Estimates for ideal, clean interfaces

Compound	Method	Work of separation [J/m²]
Bi2Ir2O7(111) on MgAu(111)	surrogate r2SCAN+rVV10	2.4
Zn(0001) on Ir(111)	surrogate r2SCAN+rVV10	4.2